Within ML-r²SCAN shifted to the HSE06 gap, YCaB5O10 (space group P2_1/c, No. 14) is found to have a n at 589 nm of 1.69.
Within ML-r²SCAN+U shifted to the HSE06 gap, BaMn2Fe4O11 (barium manganese iron oxide) (space group R3m, No. 160) is found to have a n at 589 nm of 2.53.
Within ML-r²SCAN shifted to the HSE06 gap, Bi2GaSbO7 (space group Imma, No. 74) is found to have a n at 589 nm of 2.35.
Cd3GeO2F6 (space group P-3m1, No. 164) was studied in ML-r²SCAN+rVV10 shifted to the HSE06 gap, where its n at 589 nm equals 1.65.